Within ML-r²SCAN+rVV10 with HSE06 band edges, Cmcm Nb2B3(111) on Fm-3m NaCl(100) (remark: this method failed a lab check) is found to have an n-type SBH of 2.29 eV.
P-3m1 SiTe2(0001) on F-43m GaSb(100) was studied in ML-r²SCAN+rVV10 with HSE06 band edges (remark: this method failed a lab check), where its n-type SBH equals 0.73 eV.
Within ML-r²SCAN+rVV10 with HSE06 band edges, a film of SrSn(010) [Cmcm] on AlSb(111)B [F-43m] (remark: this method failed a lab check) is found to have an n-type SBH of 0.91 eV.
a film of Cu(111) [Fm-3m] on CuGaTe2(110) [I-42d] was studied in ML-r²SCAN+rVV10 with HSE06 band edges (remark: this method failed a lab check), where its n-type SBH equals 0.62 eV.
a film of Ni3B(010) [Pnma] on SrIn2P2(0001) [P63/mmc] was studied in ML-r²SCAN+rVV10 with HSE06 band edges (remark: this method failed a lab check), where its n-type SBH equals 0.88 eV.
Pm-3m LaZn(111) on Fm-3m CaF2(111), fit 3 was studied in ML-r²SCAN+rVV10 with HSE06 band edges (remark: this method failed a lab check), where its n-type SBH equals 2.04 eV.
Within ML-r²SCAN+rVV10 with HSE06 band edges, P63/mmc Cr2AlC(0001) on F-43m AlSb(100) (remark: this method failed a lab check) is found to have an n-type SBH of 1.11 eV.
Within ML-r²SCAN+rVV10 with HSE06 band edges, a film of Ac(100) [Fm-3m] on Sb2Te3(0001) [R-3m] (remark: this method failed a lab check) is found to have an n-type SBH of -0.12 eV.
Within ML-r²SCAN+rVV10 with HSE06 band edges, a film of Ta3Al2C(100) [P4132] on WSe2(0001) [P63/mmc] (remark: this method failed a lab check) is found to have an n-type SBH of 0.49 eV.
Within ML-r²SCAN+rVV10 with HSE06 band edges, I4/mcm Ta2Ni(211) on Cmcm MgTi2O5(001) (remark: this method failed a lab check) is found to have an n-type SBH of 0.51 eV.
Within ML-r²SCAN+rVV10 with HSE06 band edges, P63/mmc Cr2AlC(0001) on Pmc21 ScAlN2(100) [wurtzite (11-20)], fit 2 (remark: this method failed a lab check) is found to have an n-type SBH of 1.69 eV.
a film of TaN(10-10) [P-6m2] on InSe(0001) [R3m] was studied in ML-r²SCAN+rVV10 with HSE06 band edges (remark: this method failed a lab check), where its n-type SBH equals 0.90 eV.
Fm-3m Ag(111) on Amm2 KNbO3(010) was studied in ML-r²SCAN+rVV10 with HSE06 band edges (remark: this method failed a lab check), where its n-type SBH equals -0.14 eV.
a film of PtCoO2(0001) [R-3m] on MoS2(0001) [P63/mmc] was studied in ML-r²SCAN+rVV10 with HSE06 band edges (remark: this method failed a lab check), where its n-type SBH equals 0.63 eV.
a film of Hf3Ge(100) [P42/n] on Ca2Sn(100) [Pnma] was studied in ML-r²SCAN+rVV10 with HSE06 band edges (remark: this method failed a lab check), where its n-type SBH equals 0.15 eV.
P4/mmm TiAl(001) on F-43m GaAs(110) was studied in ML-r²SCAN+rVV10 with HSE06 band edges (remark: this method failed a lab check), where its n-type SBH equals 0.53 eV.